Estimates, from a fitted model

Columns: ML-estimated modulus of rigidity [gigapascals]; ML-estimated bulk modulus [GPa]; ML-estimated enthalpy of formation [eV/atom]; ML-estimated Debye θ [K]; ML-estimated indentation hardness [GPa]
Li2MnW2O6 | 66 128 -2.2 414 7.8
Al2Co | 80 131 -0.40 578 7.8
Ti0.75Au0.25C0.97 | 102 211 -0.58 538 12
CoRhW | 139 295 -0.13 419 7.6
Ho8TiIn3CoAg5 | 31.8 73 -0.41 212 3.5
Mo5O0.15Si0.85B2 (space group I4/mcm) | 147 280 -0.43 515 18
Gd6Zr6Zn11 | 37.6 71 -0.38 258 2.8
AlGeTi | 74 107 -0.50 476 5.7
Mn2.43Fe0.47Ca0.12Al1.782Y0.198Si3O12 | 96 178 -2.9 721 14
CrCoNi0.94In0.06 | 86 185 0.01 462 2.1
Zr3InCN | 99 171 -1.2 442 5.0
Sc2Al | 43.1 75 -0.45 420 3.3
SiAu | 37.7 113 -0.05 233 3.9
Ti2CPt0.25S0.75 | 111 187 -1.2 599 6.8
Ti2AgC | 66 142 -0.56 408 5.8
CrTaPd | 77 217 -0.17 315 6.4